## MgB2C2 (Pnnm, no. 58), calculated at 300 K
ML-DFT (r2SCAN) results
median heat-carrier speed: 7.0 km/s

## CaSc2S2N2 (P61, no. 169), calculated at 300 K
ML-DFT (r2SCAN) results
median heat-carrier speed: 3.6 km/s

## BaBi2S4 (I41/a, no. 88), calculated at 300 K
ML-DFT (r2SCAN) results
median heat-carrier speed: 1.5 km/s

## InScMoO6 (P-31c, no. 163), calculated at 300 K
ML-DFT (r2SCAN) results
median heat-carrier speed: 3.2 km/s

## NaAc3O5 (I222, no. 23), calculated at 300 K
ML-DFT (r2SCAN) results
median heat-carrier speed: 2.1 km/s

## yttrium oxytungstate (Y2WO6) (P21/m, no. 11), calculated at 300 K
ML-r2SCAN+U results
median heat-carrier speed: 3.0 km/s

## LiSr3Be3(BO3)3Br4 (R3m, no. 160), calculated at 300 K
ML-DFT (r2SCAN) results
median heat-carrier speed: 2.1 km/s

## NaZnP (P4/nmm), at 300 K
ML-DFT (r2SCAN) results
median heat-carrier speed: 2.6 km/s

## MgSc2SnO6 (R3, no. 146), calculated at 300 K
ML-DFT (r2SCAN) results
median heat-carrier speed: 4.0 km/s

## La2AsPS8 (P-1, no. 2), calculated at 300 K
ML-r2SCAN+rVV10 results
median heat-carrier speed: 2.0 km/s

## S2Te (Cmcm, no. 63), calculated at 300 K
ML-r2SCAN+rVV10 results
median heat-carrier speed: 2.0 km/s

## MgScMnBiO6 (P21/c, no. 14), calculated at 300 K
ML-r2SCAN+U results
median heat-carrier speed: 2.8 km/s

## ScMnBO3 (P-6, no. 174), calculated at 300 K
ML-r2SCAN+U results
median heat-carrier speed: 3.6 km/s

## GeS (Pnma), at 300 K
ML-r2SCAN+rVV10 results
median heat-carrier speed: 2.1 km/s

## Rb2Si2Te5 (C2/c, no. 15), calculated at 300 K
ML-r2SCAN+rVV10 results
median heat-carrier speed: 1.12 km/s

## PrNb3V3IO19 (Pmmn, no. 59), calculated at 300 K
ML-DFT (r2SCAN) results
median heat-carrier speed: 2.2 km/s

## Sc2Hf2O7 (C2/m), at 300 K
ML-DFT (r2SCAN) results
median heat-carrier speed: 2.9 km/s

## LaAlS3 (R3m), at 300 K
ML-DFT (r2SCAN) results
median heat-carrier speed: 2.8 km/s

## FeAuSe2 (Pna21, no. 33), calculated at 300 K
ML-DFT (r2SCAN) results
median heat-carrier speed: 1.16 km/s

## trirutile cobalt(II) tantalate, calculated at 300 K
ML-r2SCAN+U results
median heat-carrier speed: 2.8 km/s

## Mg15Si2P3N3O2 (R3, no. 146), calculated at 300 K
ML-DFT (r2SCAN) results
median heat-carrier speed: 4.3 km/s

## LiSn2As3 (Cc, no. 9), calculated at 300 K
ML-r2SCAN+rVV10 results
median heat-carrier speed: 1.9 km/s

## Mg3Se2S (Cc, no. 9), calculated at 300 K
ML-DFT (r2SCAN) results
median heat-carrier speed: 2.6 km/s

## Fr12Te4SeS3 (I4/mmm, no. 139), calculated at 300 K
ML-r2SCAN+rVV10 results
median heat-carrier speed: 1.07 km/s

## Al3O3(PO4) (R3m, no. 160), calculated at 300 K
ML-DFT (r2SCAN) results
median heat-carrier speed: 4.8 km/s

## Na5WSbSe2S6 (P2, no. 3), calculated at 300 K
ML-r2SCAN+rVV10 results
median heat-carrier speed: 1.5 km/s

## Y6MnAs2S14 (P3, no. 143), calculated at 300 K
ML-DFT (r2SCAN) results
median heat-carrier speed: 2.5 km/s

## sodium triborate (NaB3O5) (Pna21, no. 33), calculated at 300 K
ML-DFT (r2SCAN) results
median heat-carrier speed: 3.0 km/s

## BH10C7O3 (P-1, no. 2), calculated at 300 K
ML-DFT (r2SCAN) results
median heat-carrier speed: 2.7 km/s

## AgZrCrTe4 (I-4, no. 82), calculated at 300 K
ML-r2SCAN+rVV10 results
median heat-carrier speed: 1.5 km/s

## InCrS4 (Pmma), at 300 K
ML-DFT (r2SCAN) results
median heat-carrier speed: 2.4 km/s